These calculated values have been blurred a little, so none is exact.

For the (2−/1−) level relative to the valence band maximum of a pair made of hafnium replacing aluminum and the aluminum vacancy (HfAl–VAl) in θ-aluminum(III) oxide, approximate r²SCAN yields 1.1 eV.
The ΔE vs. main interface site (Si site, atomic layer 1 of Si) obtained with approximate r²SCAN for B substituting for Ge or Si at the Si0.5Ge0.5/Si(110) heterointerface (1.19×10¹⁴ per cm²) (remark: the alloy is an ordered stand-in) is 0.04 eV.
What does approximate HSE give for the Eb (energy released on pairing) for Sn_Hf²⁻ + V_Hf⁴⁻ ⇌ (Sn_Hf–V_Hf)⁶⁻ of a pair made of tin replacing hafnium and the hafnium vacancy (SnHf–VHf) in baddeleyite-type hafnium(IV) oxide (remark: some electrons of Sn_Hf–v_Hf(-6) may be the host's own; Sn_Hf–v_Hf(-6) may not be converged; Sn_Hf–v_Hf can rearrange into a lower defect; the host may rearrange around Sn_Hf–v_Hf(-6); v_Hf(-4) may not be converged)? about -1.19 eV.
Approximate r²SCAN+rVV10 with HSE06 band edges puts the band offset CBM(Er2O2Se) − CBM(InVO4) for P-3m1 Er2O2Se(0001) on Cmcm InVO4(010) (remark: 4f levels left out) at about 2.3 eV.
Note that the approximate r²SCAN max. ETS over solute jumps for migration of the Al_Rh–V_Rh pair in fcc elemental rhodium is about 0.82 eV.
According to approximate HSE, the Eb (energy released on pairing) for neutral pair from neutral constituents for a pair made of aluminum replacing silicon and a hydrogen interstitial defect (Al_Si–H_i) in 4H-carborundum (P63mc, #186) equals 2.98 eV.
Using approximate r²SCAN, we find that the ΔE_seg (Si0.5Ge0.5 bulk → interface) for O as an interstitial at the interface of Si0.5Ge0.5 on Si(110) (1.19×10¹⁴ per cm²) (remark: the alloy is an ordered stand-in) is about 0.0 eV.
We consider Sc in place of Ga or In at the interface of In0.5Ga0.5As on InP(001) (0.72×10¹⁴ per cm²), for which the approximate r²SCAN change in the band discontinuities ΔEv and ΔEc (In0.5Ga0.5As minus InP) is 0.00 eV.
Q: What is the approximate r²SCAN three-dimensional migration energy for migration of the Cr_Ti–V_Ti pair in rock-salt titanium(III) nitride (remark: The lowest form has the vacancy as far from the guest as the definition allows, so they may repel, and be kept together only by the definition)? A: 3.78 eV.
We consider diffusion of interstitial zinc in β-trisilicon tetranitride (doubly positive) (remark: The lowest form's or the saddle's largest moves, in the smaller cell and then in HSE06, add up to over 0.8 Å, so HSE06's value is less sure), for which the approximate r²SCAN [0 0 1] migration barrier is about 0.39 eV.
We report the approximate r²SCAN energy of segregation from the silicon interior to the interface for a substitutional B impurity (Ge or Si site) at the Ge-on-Si(001) interface (1.69×10¹⁴ per cm²) as -0.4 eV.
Result for a crystalline MoTa electrode on a-Al2O3, interfacial oxygen 4.5 nm⁻² (remark: a learned potential made the glass), approximate r²SCAN level, work per unit area to separate the interface without relaxation: about 2.34 J m-2.
As for migration of the N_O–V_O pair in α-quartz silicon(IV) oxide (singly positive) (remark: r2SCAN's barrier changed by -0.33 eV from the smaller supercell to the larger, so it may not be converged in the cell's size; In r2SCAN a form with the empty site further from the guest, or the host further rearranged, lies up to 1.1 eV below the lowest compact form; The r2SCAN search in 72 sites also met a path whose top is at only about 3.4 eV), the three-dimensional migration energy with approximate HSE comes out at about 4.25 eV.
Approximate r²SCAN with hybrid band edges predicts the ΔEv (barrier for holes from GaN into Ti0.6Ca0.4O1.16N0.29) for a-Ti0.6Ca0.4O1.16N0.29 on GaN (remark: a learned potential made the glass) to be 0.0 eV.
